Machine-learning estimates (not simulated directly):

AuPb3/CdZnTe2(110) interface by ML-r2SCAN => interfacial energy γ 0.34 J/m2
Re3B/diamond(110) interface by ML-r2SCAN => interfacial energy γ 4.37 J/m2
TaPd2/BP(110) interface by ML-r2SCAN => interfacial energy γ 1.55 J/m2
ZrB12 on Ge(111) by ML-r2SCAN => interfacial energy γ 1.45 J/m2
ScRe2/diamond(111) interface by ML-r2SCAN => interfacial energy γ 3.15 J/m2
VNi2/O-terminated diamond(111) interface by ML-r2SCAN => interfacial energy γ -4.13 J/m2
BaGe on ZnO(000-1) by ML-r2SCAN => interfacial energy γ -1.64 J/m2
TiIr/Si(110) interface by ML-r2SCAN => interfacial energy γ 0.33 J/m2
ScZn/AlGaN2(0001) interface by ML-r2SCAN => interfacial energy γ -0.57 J/m2
ScAu on 6H-SiC(000-1) by ML-r2SCAN => interfacial energy γ 1.49 J/m2
Mg2Au/AlP(001) interface by ML-r2SCAN => interfacial energy γ 0.70 J/m2
YPb3 on InAlAs2(110) by ML-r2SCAN => interfacial energy γ 0.01 J/m2
Ti5Ge3 on N-terminated diamond(001) by ML-r2SCAN => interfacial energy γ 1.76 J/m2
GdB6 on Ge(001) by ML-r2SCAN => interfacial energy γ 0.98 J/m2
Ni/AlGaAs2(001) interface by ML-r2SCAN => interfacial energy γ 0.88 J/m2
TaS2 on 6H-SiC(0001) by ML-r2SCAN => interfacial energy γ 1.43 J/m2
ZrC/CdTe(110) interface by ML-r2SCAN => interfacial energy γ 0.70 J/m2
Nb5Si3 on AlP(001) by ML-r2SCAN => interfacial energy γ 1.36 J/m2
Ni2Ge/H-terminated diamond(001) interface by ML-r2SCAN => interfacial energy γ 1.55 J/m2
Mo on c-BN(110) by ML-r2SCAN => interfacial energy γ 3.85 J/m2
Zr3Si2 on GaN(0001) by ML-r2SCAN => interfacial energy γ 0.04 J/m2
VB2/AlGaN2(0001) interface by ML-r2SCAN => interfacial energy γ 1.63 J/m2
V3Sn/AlP(001) interface by ML-r2SCAN => interfacial energy γ 0.69 J/m2
TiB/Si(111) interface by ML-r2SCAN => interfacial energy γ 1.19 J/m2
Ir2Si/BAs(001) interface by ML-r2SCAN => interfacial energy γ 0.98 J/m2
BePd on Si(111), with segregated Pt by ML-r2SCAN => interfacial energy γ -0.03 J/m2
Pt2Si/InAlP2(001) interface by ML-r2SCAN => interfacial energy γ 0.71 J/m2
ScPd3/GaSb(110) interface by ML-r2SCAN => interfacial energy γ 0.23 J/m2
Hf2Pd/N-terminated diamond(111) interface by ML-r2SCAN => interfacial energy γ 3.25 J/m2
LaGe/CdTe(001) interface by ML-r2SCAN => interfacial energy γ -0.71 J/m2
NbB/InAlAs2(110) interface by ML-r2SCAN => interfacial energy γ 1.65 J/m2
TaSi2/Cd2SeTe(001) interface by ML-r2SCAN => interfacial energy γ 1.56 J/m2